These calculated values have been blurred a little, so none is exact.

Turning to the Al dopant occupying Si site 4 in plane 2 of an amorphous Ti$_{0.50}$Si$_{0.50}$ contact to Si (1 Ti and 4 Si nearest neighbors, sample 4), the approximate r²SCAN (VASP, relaxed, force limit: 0.01) impurity segregation energy from the bulk amounts to -0.94 eV.
The approximate HSE06+SOC value of the impurity segregation energy from the bulk for sample 13 of Si$_{0.5}$Ge$_{0.5}$ contacted by amorphous Ti$_{0.50}$(Si,Ge)0.50 with the Si atom at site 1 of plane 4 (adjacent to 2 Ge and 2 Si) replaced by Sn is about 0.03 eV.
With approximate r²SCAN (VASP, relaxed), the impurity segregation energy from the bulk for Se replacing Si at site 4, coordinated by 4 Ti and 2 Ge, in the amorphous layer of an a-Ti$_{0.50}$(Si,Ge)0.50/Si$_{0.5}$Ge$_{0.5}$ contact (sample 14) is -2.04 eV.
Q: What is the approximate r²SCAN (VASP, relaxed) impurity segregation energy from the bulk for the indium dopant replacing silicon at site 4 of atomic plane 5 (coordinated by 4 Si) at the interface between silicon and amorphous Ti$_{0.33}$Si$_{0.67}$, sample 4? A: about -0.40 eV.
In this work, the impurity segregation energy from the bulk for the Se_Si defect with 2 Ge and 2 Si in its coordination shell at site 3 in plane 2 of the Si$_{0.5}$Ge$_{0.5}$/a-Ti$_{0.50}$(Si,Ge)0.50 junction (wide sample 6) at the approximate r²SCAN (VASP, relaxed) level is -1.04 eV.
Next is tin incorporated on the silicon site surrounded by 1 Ti, 2 Ge and 2 Si (plane 1, site 1) in sample 9 of Si$_{0.5}$Ge$_{0.5}$ contacted with amorphous Ti$_{0.50}$(Si,Ge)0.50, where approximate HSE06+SOC puts the impurity segregation energy from the bulk at about 0.25 eV.
For the tin dopant replacing silicon at site 3 of atomic plane 3 (coordinated by 4 Si) at the interface between silicon and amorphous Mo$_{0.33}$Si$_{0.67}$, sample 2, approximate HSE06+SOC gives the impurity segregation energy from the bulk as -0.2 eV.
Note on B_i in the a-Ti$_{0.33}$Si$_{0.67}$ layer of a contact to Si (site 3, coordination shell of 1 Si, sample #4): impurity segregation energy from the bulk with approximate r²SCAN (VASP, relaxed) is about -0.47 eV.
Approximate r²SCAN (Ansatz, unrelaxed, spin orbit: False) impurity segregation energy from the bulk for the Sb dopant occupying Si site 1 in plane 1 of an amorphous Ti$_{0.50}$Si$_{0.50}$ contact to Si (3 Ti and 3 Si nearest neighbors, sample 11): about -1.22 eV.
In the case of a-Ti$_{0.62}$Si$_{0.38}$/Si contact sample #1 with Si-site Al in the film (site #12, neighbors 8 × Ti, 1 × Si), the impurity segregation energy from the bulk from approximate r²SCAN (VASP, relaxed) is about 0.00 eV.
Estimated impurity segregation energy from the bulk for Sn for Si in plane 1 (site 2, with 3 Co and 4 Si as neighbours) at a contact of amorphous Co0.50Si0.50 on Si, sample 1 (approximate r²SCAN (VASP, unrelaxed, spin orbit: False)): about 0.52 eV.
